Compound & Symmetry & System & Theory & Ionization potential [eV] \\
\hline
monoclinic Th(CO3)2(001) surface & C2/c, No. 15 & from the bulk band edges & ML-DFT (r2SCAN) & 7.83 \\
monoclinic WSnO5(10-1) surface & C2/c, No. 15 & from the bulk band edges & ML-DFT (r2SCAN) & 8.33 \\
monoclinic Si16OS31(310) surface & C2, No. 5 & from the bulk band edges & ML-hybrid DFT (HSE06) & 7.13 \\
TiGe2O6 & Pnnm & (001) surface, from the bulk band edges & ML-DFT (r2SCAN) & 7.75 \\
Sr2InSbSe5 & Cmc21 & (010) surface, from the bulk band edges & ML-r2SCAN+rVV10 & 5.60 \\
hexagonal Ca3Si4(21-30) surface & P63/m, No. 176 & from the bulk band edges & ML-DFT (r2SCAN) & 3.37 \\
monoclinic P2O5(001) surface & C2/c, No. 15 & from the bulk band edges & ML-DFT (r2SCAN) & 9.90 \\
cubic Mn2Sc2O7(100) surface & Fd-3m, No. 227 & from the bulk band edges & ML-hybrid DFT (HSE06) & 7.19 \\
Mn(PO4)F & P-1 & (100) surface, from the bulk band edges & ML-hybrid DFT (HSE06) & 9.34 \\
K4Zn2SnSi & Amm2 & (010) surface, from the bulk band edges & ML-DFT (r2SCAN) & 1.96 \\
Ta3F8 & P21/c & (010) surface, from the bulk band edges & ML-r2SCAN+rVV10 & 4.77 \\
Y6Mg2GaFeS14 & P-1 & (10-2) surface, from the bulk band edges & ML-hybrid DFT (HSE06) & 6.44 \\
rhombohedral Al7VO12(0001) surface & R3, No. 146 & from the bulk band edges & ML-hybrid DFT (HSE06) & 5.82 \\
TlBr3 & C2/m & (001) surface, from the bulk band edges & ML-hybrid DFT (HSE06) & 7.99 \\
Zr4TiSnO12 & P21 & (010) surface, from the bulk band edges & ML-DFT (r2SCAN) & 7.76 \\
tetragonal LaCdPO(001) surface & P4/nmm, No. 129 & from the bulk band edges & ML-hybrid DFT (HSE06) & 4.65 \\
trigonal Ni3PdPt2O9(1-10) surface & P-3, No. 147 & from the bulk band edges & ML-r2SCAN+U+rVV10 & 6.68 \\
tetragonal LiTlS(102) surface & P4/nmm, No. 129 & from the bulk band edges & ML-r2SCAN+rVV10 & 4.40 \\
Li3GaS3 & P21/c & (010) surface, from the bulk band edges & ML-DFT (r2SCAN) & 6.05 \\
SrZnF4 & I41/a & (101) surface, from the bulk band edges & ML-hybrid DFT (HSE06) & 9.14 \\
rhombohedral Zn3Ga2Se6(0001) surface & R3, No. 146 & from the bulk band edges & ML-r2SCAN+rVV10 & 5.81 \\
orthorhombic SrGa2As2O7(010) surface & Pnma, No. 62 & from the bulk band edges & ML-hybrid DFT (HSE06) & 6.87 \\
tetragonal Be2TeSe(116) surface & P-4m2, No. 115 & from the bulk band edges & ML-hybrid DFT (HSE06) & 5.84 \\
tetragonal Ba3Cd2Sc2P2O5(103) surface & I4/mmm, No. 139 & from the bulk band edges & ML-hybrid DFT (HSE06) & 2.99 \\
hexagonal LaSc3O6(0001) surface & P63/m, No. 176 & from the bulk band edges & ML-hybrid DFT (HSE06) & 4.75 \\
tetragonal InScP2(001) surface & P-4m2, No. 115 & from the bulk band edges & ML-hybrid DFT (HSE06) & 5.55 \\
ScOF & R-3m & (10-11) surface, from the bulk band edges & ML-DFT (r2SCAN) & 8.03 \\
CaTa2O6 & P-31m & (11-22) surface, from the bulk band edges & ML-hybrid DFT (HSE06) & 8.66 \\
orthorhombic Gd2Ge2O7(100) surface & Cmc21, No. 36 & from the bulk band edges & ML-DFT (r2SCAN) & 6.32 \\
Ca2SiS4 & Pnma & (010) surface, from the bulk band edges & ML-r2SCAN+rVV10 & 5.93 \\
triclinic La3ScMn4Cu4Se12(20-3) surface & P-1, No. 2 & from the bulk band edges & ML-hybrid DFT (HSE06) & 5.29 \\
rhombohedral Li7N2I(10-17) surface & R3m, No. 160 & from the bulk band edges & ML-hybrid DFT (HSE06) & 4.06 \\